Task: estimate the ML-r2SCAN result for the Cs-Sn-Ir compound Cs3Sn5Ir4 [No. 69].
Answer: reflectivity for light of wavelength 633 nm 38 %

Task: estimate the ML-r2SCAN result for the Zr-Co-In compound Zr2Co2In [No. 127].
Answer: reflectivity for light of wavelength 550 nm 54 %

Task: estimate the ML-r2SCAN result for PdSeBr [No. 131].
Answer: absorption cross section per unit volume of a small sphere in water from 700 to 1350 nm 4.4 μm²/μm³

Task: estimate the ML-r2SCAN+U result for CeVO4Cl [No. 12] (at 300 K).
Answer: phonon thermal conductivity for a grain size of 100 nm 2.3 W/(m·K)

Q: What does ML-r2SCAN+rVV10 give for La-Si-O glass (cation ratio La:Si = 78:22) (remark: a learned potential made the glass)?
A: The cation coordination number (mean) is 6.2.

Q: What does ML-r2SCAN give for EuHf3Be5Cu4Ag2 [No. 191]?
A: The interband imaginary permittivity ε″ at 1 eV is 40.

Q: What does ML-r2SCAN with HSE06 band edges give for F_i in magnesium tin fluoride MgSnF6 [No. 148] (in the growth that favours it most) (remark: further charges may be stable)?
A: The formation energy at the VBM for charge state -1 is 5.7 eV.

Q: What does ML-r2SCAN give for the gadolinium zirconium oxide Gd2Zr2O7 [No. 12]?
A: The optical anisotropy Δn is 0.05.

Q: What does ML-r2SCAN+SOC give for the lead yttrium gold sulfide PbYAuS3 [No. 11]?
A: The spin-splitting energy ΔE (VB) is 0.0 meV.

Task: estimate the ML-r2SCAN+SOC result for SbP2S6F [No. 16].
Answer: linear spin-splitting coefficient of the conduction band 0.169 eV Å

Q: What does ML-r2SCAN give for the strontium rhodium germanide Sr2RhGe3 [No. 44]?
A: The R_min at the reflectivity dip is 40 %.

Q: What does ML-r2SCAN give for Ti2Ni6Sn3Ge9W9 [No. 156]?
A: The bulk modulus divided by modulus of rigidity is 1.9.